Predictions of a model fitted to DFT for possibly hypothetical materials (not calculations).

tetragonal Ba<sub>3</sub>Fe<sub>2</sub>O<sub>6</sub> (I4/mmm)
functional: ML-r2SCAN
high-frequency dielectric constant ε<sub>∞</sub> (r2SCAN): 4.86

triclinic GdAl<sub>22</sub>O<sub>34</sub> (P-1)
functional: ML-HSE06
optical permittivity ε<sub>opt</sub>: 3.17

BaRh2Se4 (Fd-3m)
functional: ML-r2SCAN
high-frequency dielectric constant ε<sub>∞</sub> (r2SCAN): 12.0

ZnSi(BO3)2 (R-3c)
functional: ML-r2SCAN
high-frequency dielectric constant ε<sub>∞</sub> (r2SCAN): 3.27